Machine-learning estimates, not calculations

surrogate HSE06 hybrid DFT run on baddeleyite (zirconium oxide), C–O defect pair (C_i–O_Zr) (remark: shallow levels aren't counted) finished: acceptor ionization energy (0/-) = 3.3 eV
ML-estimated HSE06 hybrid DFT run on wurtzite AlN in P63mc, As on N's site next to Te on N's site (remark: shallow levels aren't counted) finished: transition level ε(4+/3+) measured from the VBM = 0.02 eV
ML-HSE06 hybrid DFT run on β-gallia in C2/m, Fe–C defect pair (Fe_Ga–C_O) (remark: shallow levels aren't counted) finished: transition level ε(4+/3+) measured from the VBM = 1.66 eV
estimated HSE06 hybrid DFT run on ZrSiO4 in I41/amd, Ti on Si's site next to interstitial Zr (remark: shallow levels aren't counted) finished: transition level ε(4+/3+) measured from the VBM = 2.96 eV
estimated HSE06 hybrid DFT run on bixbyite yttrium(III) oxide, S–F defect pair (S_O–F_O) (remark: shallow levels aren't counted) finished: transition level ε(+/-) measured from the VBM = 5 eV
surrogate HSE06 hybrid DFT run on 3C-gallium(III) phosphide, O–K defect pair (O_P–K_Ga) (remark: shallow levels aren't counted) finished: transition level ε(2-/3-) measured from the VBM = 2.2 eV
ML-estimated HSE06 hybrid DFT run on cubic calcium difluoride (CaF2) in Fm-3m, interstitial vanadium atom adjacent to an interstitial H atom (remark: shallow levels aren't counted) finished: transition level ε(-/2-) measured from the VBM = 9.27 eV
ML-predicted HSE06 hybrid DFT run on cassiterite (stannic oxide), P–In defect pair (P_O–In_Sn) (remark: shallow levels aren't counted) finished: transition level ε(2+/0) measured from the VBM = 2.12 eV